These calculated values have been blurred a little, so none is exact

Calculations on a nearest-neighbor pair of a Li_i interstitial and a Sr_Hf substitution in monoclinic HfO2 (P21/c) with approximate HSE06 yield a binding energy at E_F = mid-gap of 0.51 eV.